Estimates for ideal, clean interfaces

At the ML-estimated r2SCAN+rVV10 level, a film of marcasite-type OsSb<sub>2</sub> (010) on cubic BAs (111)B shows a work of separation per unit area of 2.2 J m-2.
According to ML-estimated r2SCAN+rVV10, a film of hexagonal BaAg<sub>5</sub> (10-10) on face-centered cubic Au (100) has a work of separation per unit area of 2.23 J m-2.
According to ML-estimated r2SCAN+rVV10, a film of tetragonal Mo<sub>2</sub>B (001) on hexagonal MoN (10-10) has a work of separation per unit area of 5.05 J m-2.
According to ML-estimated r2SCAN+rVV10, P63/mmc Tm(0001) on P-6m2 GaSe(0001) (remark: this method failed a lab check: work of separation) has a work of separation per unit area of 1.53 J m-2.
According to ML-estimated r2SCAN+rVV10, I4/mmm Gd2BiO2(103) on P63/mmc Ti(0001) has a work of separation per unit area of 2.9 J m-2.
According to ML-estimated r2SCAN+rVV10, Pnma PtSi(100) on Fm-3m Pt(110) has a work of separation per unit area of 4.5 J m-2.
At the ML-estimated r2SCAN+rVV10 level, a film of rhombohedral Ni<sub>3</sub>Se<sub>2</sub> (10-11) on TaN (10-11) (P-6m2) shows a work of separation per unit area of 3.01 J m-2.
At the ML-estimated r2SCAN+rVV10 level, a film of cubic ScAl<sub>3</sub> (111) on inverse perovskite Ti<sub>3</sub>InN (111) shows a work of separation per unit area of 3.33 J m-2.